Output of a DFT surrogate:

When Ti2V2NiSe5O5 (P21/c, #14) is calculated with ML-HSE06, the electronic permittivity is 10.4.